Learned estimates of DFT results.

- Al(001)/Re-terminated ReB₂(0001) (rhenium diboride structure): ML-r²SCAN+rVV10 (remark: this method failed a lab check) work of adhesion (at most twice the metal's surface energy) 2.38 J/m²
- Au(001)/Ti-terminated CaTiO₃(010) (orthorhombic perovskite structure): ML-r²SCAN+rVV10 (remark: this method failed a lab check) work of adhesion (at most twice the metal's surface energy) 0.90 J/m²